{"compound": "Ca2MgZnO4", "space_group": "P-1", "method": "ML-hybrid DFT (HSE06)", "high-frequency dielectric constant": 3.42}
{"compound": "Tm3BiMo6O24", "space_group": "Pba2", "method": "ML-r2SCANh", "high-frequency dielectric constant": 3.47}
{"compound": "C12H18O7", "space_group": "P-1", "method": "ML-DFT (r2SCAN)", "high-frequency dielectric constant": 2.46}
{"compound": "Cs3Lu(PO4)2", "space_group": "C2/m", "method": "ML-hybrid DFT (HSE06)", "high-frequency dielectric constant": 2.74}
{"compound": "MgTaO3", "space_group": "P-1", "method": "ML-DFT (r2SCAN)", "high-frequency dielectric constant": 5.50}
{"compound": "CoNb2O6 (cobalt niobate)", "space_group": "P-1", "method": "ML-hybrid DFT (HSE06)", "high-frequency dielectric constant": 4.81}
{"compound": "Li3AlF12", "space_group": "P-1", "method": "ML-hybrid DFT (HSE06)", "high-frequency dielectric constant": 2.15}
{"compound": "Ga2TeS2", "space_group": "I4_1md", "method": "ML-DFT (r2SCAN)", "high-frequency dielectric constant ε∞ (r2SCAN)": 5.88}
{"compound": "ZnV2O6 (zinc metavanadate)", "space_group": "Amm2", "method": "ML-DFT (r2SCAN)", "high-frequency dielectric constant": 3.99}
{"compound": "Rb2CoSe2", "space_group": "Ibam", "method": "ML-r2SCAN and HSE06", "high-frequency dielectric constant": 3.94}
{"compound": "Be2GaGeSiN5", "space_group": "P21", "method": "ML-DFT (r2SCAN)", "high-frequency dielectric constant ε∞ (r2SCAN)": 4.72}
{"compound": "C10H13N3O3", "space_group": "P2_1", "method": "ML-r2SCAN+rVV10 and HSE06", "high-frequency dielectric constant": 2.76}
{"compound": "BSrAsS", "space_group": "P3m1", "method": "ML-r2SCAN and r2SCAN+rVV10", "high-frequency dielectric constant": 6.29}
{"compound": "ZnIn2Te2Se2", "space_group": "P1", "method": "ML-r2SCAN and r2SCAN+rVV10", "high-frequency dielectric constant": 7.98}
{"compound": "Li4Pu3BiO9", "space_group": "P-1", "method": "ML-DFT (r2SCAN)", "high-frequency dielectric constant ε∞ (r2SCAN)": 5.34}
{"compound": "PbHf(AsO4)2", "space_group": "C2/m", "method": "ML-hybrid DFT (HSE06)", "high-frequency dielectric constant": 3.39}